Predictions of a model fitted to DFT for known or invented materials (not simulated directly).

| formula | space group | method | estimated band gap [eV] |
|---|---|---|---|
| rhombohedral Cu2Zn2Te3 | No. 166 | ML-r2SCAN+rVV10 | 0.00 |